Task: estimate the ML-r2SCAN+D4 result for GaO6Pd3(061) surface in Cmmm, no. 65.
Answer: surface formation energy 1.25 J/m2